Approximate values: calculated results with some random noise added.

Approximate HSE06 with spin–orbit coupling change in electron Schottky barrier height for the tin dopant replacing silicon at site 3 of atomic plane 4 (coordinated by 4 Si) at the interface between silicon and amorphous Mo0.33Si0.67, sample 2: about 0.01 eV.
Checked the approximate r²SCAN (VASP, unrelaxed, k points: 4) change in electron Schottky barrier height for Al for Ge in the film (site 1, with 5 Ti and 1 Ge as neighbours) at a contact of amorphous Ti0.50(Si,Ge)0.50 on Si0.5Ge0.5, sample 13 and got 0.08 eV.
For reference, the approximate HSE06 (VASP, unrelaxed, spin orbit: False) change in electron Schottky barrier height for In for Ge in the film (site 15, with 5 Ti, 2 Ge and 2 Si as neighbours) at a contact of amorphous Ti0.50(Si,Ge)0.50 on Si0.5Ge0.5, wide sample 4 is 0.10 eV.
For In substituting for Si in atomic plane 3 of the interface between amorphous Ti0.33(Si,Ge)0.67 and Si0.5Ge0.5 (site 2, coordinated by 1 Ge and 3 Si, sample 4), we find the approximate r²SCAN (VASP, relaxed) change in electron Schottky barrier height to be about 0.5 eV.
Approximate r²SCAN (VASP, relaxed, k points: 6) | Ga substituting for Si in atomic plane 4 of the interface between amorphous Ti0.62(Si,Ge)0.38 and Si0.5Ge0.5 (site 1, coordinated by 2 Ge and 2 Si, sample 1) | change in electron Schottky barrier height | 0.5 eV
Question: For the Ga_Si point defect in layer 2 of Si0.5Ge0.5/a-Ti0.50(Si,Ge)0.50 interface sample 2 (site 2, coordination environment: 1 Ti, 2 Ge, 2 Si), what is the change in electron Schottky barrier height in approximate r²SCAN (Ansatz, unrelaxed, k points: 4)? Answer: 0.16 eV.
